Machine-learning estimates, not calculations

With ML-estimated HSE06, we obtain for Cd on Hf's site next to Ga on Si's site in zircon-type HfSiO4 a binding energy (positive if they attract) (Fermi level at mid-gap) of -0.73 eV. Calculations on Se on Si's site next to interstitial Mn in silicon with surrogate HSE06 yield a binding energy (positive if they attract) (between neutral defects) of 1.05 eV. Calculations on diffusing S interstitials in charge state -2 in rhombohedral LaAlO3 with estimated r2SCAN yield a rate-limiting migration barrier of 1.27 eV. With ML-estimated HSE06, we obtain for a complex of one Hf atom in place of a host Al atom and Ni substituting for Al at nearest-neighbour separation in corundum (Al2O3) an energy released by the reaction Hf_Al(-1) + Ni_Al(-3) → Hf_Al–Ni_Al(-4) of 0.9 eV. With ML-estimated HSE06, we obtain for one Te atom in place of a host O atom adjacent to a vacancy left by a missing Hf atom in HfZrO4 [Pc] (an ordered alloy) (remark: shallow levels aren't counted) a charge transition level (0/-2) below the conduction band minimum of 2.87 eV. With estimated HSE06, we obtain for a lutetium substitutional on silicon complexed with interstitial vanadium in β-Si₃N₄ a binding energy Eb (positive means attraction) for Lu_Si′ + vanadiumᵢ′ ⇌ (Lu_Si-vanadiumᵢ)′′ of 0.13 eV. Calculations on Ca on the Si sublattice next to substitutional Y on the Si site in α-quartz SiO2 [P3221] with ML-estimated HSE06 yield a binding energy (positive if they attract) (Fermi level at the conduction band's bottom) of -1.47 eV. Calculations on Sn replacing a Si atom beside Hf at a Si site in zinc-blende SiGe [F-43m] (an ordered alloy) with ML-predicted HSE06 yield a binding energy when E_F lies at the conduction band's bottom of -0.03 eV. With ML-HSE06, we obtain for Ba on Zn's site next to interstitial Co in wurtzite ZnO (remark: shallow levels aren't counted) a transition level above valence band (+2/+1) of 1.32 eV. With estimated r2SCAN, we obtain for Bi(i) in the -1 charge state in GaN (wurtzite) a migration barrier of 1.31 eV. Calculations on one As atom in place of a host Hf atom immediately neighbouring substitutional S on the O site in monoclinic HfO2 with ML-HSE06 (remark: shallow levels aren't counted) yield a location of ε(+1/-1) above the valence band edge of 3.48 eV. With surrogate HSE06, we obtain for the arsenic vacancy beside a Ta_Al substitution in zinc-blende AlAs [F-43m] a complex binding energy for total charge -1 of 1.33 eV. With ML-predicted HSE06, we obtain for the Fe_Zr-V_O complex in monoclinic ZrO2 an energy released by the reaction Fe_Zr(0) + v_O(+2) → Fe_Zr–v_O(+2) of 0.57 eV. With ML-HSE06, we obtain for antimony on the germanium site next to a nitrogen atom at an interstitial site in diamond-cubic Ge [Fd-3m] a defect-pair binding energy for Sb_Ge(+1) + N_i(0) → Sb_Ge–N_i(+1) of 0.21 eV. With ML-estimated HSE06, we obtain for S occupying one As site next to a single Si atom replacing As in zinc-blende BAs a pair binding energy at total charge 0 of 0.47 eV. Calculations on a complex of one C atom in place of a host S atom and substitutional Zn on the Mo site at nearest-neighbour separation in 2H-MoS2 [P63/mmc] with ML-estimated HSE06 (remark: shallow levels aren't counted) yield a transition level above valence band (0/-1) of 0.61 eV. With estimated HSE06, we obtain for I in place of one O atom beside substitutional Cl on the O sublattice in monoclinic Ga2O3 a binding energy of the +4 complex of -0.6 eV. With surrogate r2SCAN, we obtain for vacancy-assisted Hf on Y sites (with V_Y) in the -2 charge state in Y2O3 (bixbyite) a diffusion barrier of 3.19 eV. Calculations on the Fe_Be–V_Be complex, q = -4 in BeO (wurtzite) with estimated r2SCAN yield a migration energy of 2.01 eV. With ML-HSE06, we obtain for one In atom in place of a host Al atom with interstitial N as its nearest neighbour in 2H-AlN a complex binding energy, In_Al(0) + N_i(+1) → In_Al–N_i(+1) of -0.2 eV. Calculations on P substituting for Mg with the Li-on-Mg substitution as its nearest neighbour in MgO [Fm-3m] with ML-HSE06 (remark: shallow levels aren't counted) yield an energy of the +2/0 transition above the valence band top of 3.32 eV. Calculations on the 1NN complex of Ag occupying one In site with one Cr atom in an interstitial position in InGaZnO4 [P2/m] (an ordered alloy) with estimated HSE06 yield a neutral complex dissociation energy of 5.03 eV. Calculations on mobile interstitial Sn [+2] in zinc-blende CdTe with estimated r2SCAN yield a migration enthalpy of 0.95 eV. Calculations on silver replacing a gallium atom next to copper at a gallium site in ZB GaAs with ML-predicted HSE06 (remark: shallow levels aren't counted) yield a -2/-3 level, VBM-referenced of 0.87 eV.